amorphous Si64Al21B15 oxynitride with 12% N / ML-r2SCAN with HSE06's shift (remark: a learned potential made the glass; this method failed a lab check) / estimated Tauc band gap: 6.24 eV
amorphous Si59K27Ba14 oxide / ML-r2SCAN with HSE06's shift (remark: a learned potential made the glass; this method failed a lab check) / estimated Tauc band gap: 5.85 eV
melt-quenched amorphous Sn11As60Te23Se6 / ML-r2SCAN with HSE06's shift (remark: a learned potential made the glass; this method failed a lab check) / estimated Tauc band gap: 0.45 eV
amorphous Si76La24 oxynitride with 50% N / ML-r2SCAN with HSE06's shift (remark: a learned potential made the glass; this method failed a lab check) / estimated Tauc band gap: 4.62 eV